Hf₃B/BeTe(001) was studied in ML-r2SCAN meta-GGA, where its γ_int equals 0.52 J m-2.

Within ML-r2SCAN meta-GGA, NbAl3 on ZnO(000-1) is found to have a γ_int of -3.30 J m-2.

Within ML-r2SCAN meta-GGA, ScPd/Si(001), with Zn segregation is found to have a γ_int of 0.32 J m-2.

Sc5Si3 on Si(001), with segregated Sc was studied in ML-r2SCAN meta-GGA, where its γ_int equals 0.52 J m-2.

Ta₂C/SiGe(110) was studied in ML-r2SCAN meta-GGA, where its γ_int equals 1.22 J m-2.

Ti₂AlC/InGaAs₂(001) was studied in ML-r2SCAN meta-GGA, where its γ_int equals -0.26 J m-2.

Within ML-r2SCAN meta-GGA, CoSn2 on GaN(000-1) is found to have a γ_int of 1.27 J m-2.

LaIr5 on AlN(0001) was studied in ML-r2SCAN meta-GGA, where its γ_int equals 1.13 J m-2.

Hf₂Cu/F-terminated diamond(110) was studied in ML-r2SCAN meta-GGA, where its γ_int equals -3.74 J m-2.

Hf₂Ga₃/ZnTe(001) was studied in ML-r2SCAN meta-GGA, where its γ_int equals 0.82 J m-2.

Within ML-r2SCAN meta-GGA, La₂Sn₅/SiGe(001) is found to have a γ_int of 0.36 J m-2.

TaB/BeTe(110) was studied in ML-r2SCAN meta-GGA, where its γ_int equals 2.17 J m-2.

Within ML-r2SCAN meta-GGA, LaS/Si(110) is found to have a γ_int of 1.06 J m-2.

Within ML-r2SCAN meta-GGA, Mo2N on Si(111), with segregated Sc is found to have a γ_int of 0.16 J m-2.

ScGa₂/BAs(001) was studied in ML-r2SCAN meta-GGA, where its γ_int equals 0.52 J m-2.

NiSi₂/β-Ga₂O₃(2̄01) was studied in ML-r2SCAN meta-GGA, where its γ_int equals -0.34 J m-2.

NbZn₃/c-BN(001) was studied in ML-r2SCAN meta-GGA, where its γ_int equals 4.26 J m-2.

Ti₂Ga₃/4H-SiC(0001̄) was studied in ML-r2SCAN meta-GGA, where its γ_int equals 1.64 J m-2.

Ag₃Sn/Si(001) was studied in ML-r2SCAN meta-GGA, where its γ_int equals 0.85 J m-2.

Ta₂AlC/6H-SiC(0001) was studied in ML-r2SCAN meta-GGA, where its γ_int equals 0.57 J m-2.

Rh2Sb on 3C-SiC(001) was studied in ML-r2SCAN meta-GGA, where its γ_int equals 0.86 J m-2.

Within ML-r2SCAN meta-GGA, Ru₂B₃/AlP(001) is found to have a γ_int of 1.33 J m-2.

ZrNi2Si2 on Ge(110) was studied in ML-r2SCAN meta-GGA, where its γ_int equals 1.14 J m-2.

Within ML-r2SCAN meta-GGA, Ni₂P/GaAs(001) is found to have a γ_int of 1.00 J m-2.

Nb₃Pt/AlN(0001) was studied in ML-r2SCAN meta-GGA, where its γ_int equals 2.30 J m-2.

ScIr/AlGaN₂(0001) was studied in ML-r2SCAN meta-GGA, where its γ_int equals 1.21 J m-2.

Hf₃Ge₂/AlGaN₂(101̄0) was studied in ML-r2SCAN meta-GGA, where its γ_int equals 0.45 J m-2.

Within ML-r2SCAN meta-GGA, Nb₃Sb/GaN(0001̄) is found to have a γ_int of 0.72 J m-2.

NiSi2 on AlGaN2(0001) was studied in ML-r2SCAN meta-GGA, where its γ_int equals 1.16 J m-2.

ScB₂/Ge(110) was studied in ML-r2SCAN meta-GGA, where its γ_int equals 1.06 J m-2.

Mg₅Ga₂/c-BN(001) was studied in ML-r2SCAN meta-GGA, where its γ_int equals 3.63 J m-2.

Ti₂In₅/α-Ga₂O₃(0001) was studied in ML-r2SCAN meta-GGA, where its γ_int equals -0.99 J m-2.